ML estimates for real and hypothetical materials.

ML-HSE predicts that amorphous As59Al41 oxide (remark: a learned potential made the glass) has an estimated band gap including tail states of 4.7 eV.

ML-r²SCAN+D3 predicts that a-As₁₈Ga₂₂S₁₅Te₄₅ (remark: a learned potential made the glass) has an estimated electronic band gap ignoring tail states of 1.2 eV.

ML-HSE predicts that a-Si₀.₇₂Ti₀.₂₈O₂ (remark: a learned potential made the glass) has an estimated band gap including tail states of 4.9 eV.

ML-r²SCAN gives amorphous As52Al37Ti11 oxide (remark: a learned potential made the glass) an estimated band gap including tail states of 3.2 eV.